Estimated by a model fitted to DFT

surrogate r²SCAN+rVV10 run on cubic PdCu3(111)/hexagonal NiAs(10-10) junction finished: ideal work of separation = 2.24 J/m2
surrogate r²SCAN+rVV10 run on tetragonal NbAs(001)/tetragonal NbP(001) junction finished: ideal work of separation = 6.45 J/m2